Surrogate-model predictions

4H-SiC (P6_3mc, No. 186), nitrogen interstitial defect adjacent to aluminum at the silicon position by ML-estimated HSE (remark: shallow levels aren't counted) => (1-/2-) level's depth below the conduction band minimum 0.49 eV
HfO2 (Pca21), W on Hf's site next to interstitial Ni by surrogate HSE (remark: shallow levels aren't counted) => (0/1-) level's depth below the conduction band minimum 1.42 eV
monoclinic Ga2O3, fluorine interstitial defect adjacent to arsenic at the gallium position by surrogate HSE (remark: shallow levels aren't counted) => (2+/1+) level's depth below the conduction band minimum 3.81 eV
beta-Si3N4, silicon self-interstitial adjacent to beryllium at the silicon position by ML-estimated HSE (remark: shallow levels aren't counted) => (1+/0) level's depth below the conduction band minimum 4.69 eV
HfZrO4 (Pc), Al on Hf's site next to Zn on Zr's site, an ordered alloy by surrogate HSE (remark: shallow levels aren't counted) => (3-/5-) level's depth below the conduction band minimum 0.04 eV
low quartz (SiO2), sulfur at the oxygen position adjacent to cadmium at the silicon position by ML-predicted HSE (remark: shallow levels aren't counted) => (0/1-) level's depth below the conduction band minimum 4.4 eV
diamond cubic Si, copper interstitial defect adjacent to a cobalt interstitial defect by surrogate HSE (remark: shallow levels aren't counted) => (1+/0) level's depth below the conduction band minimum 0.4 eV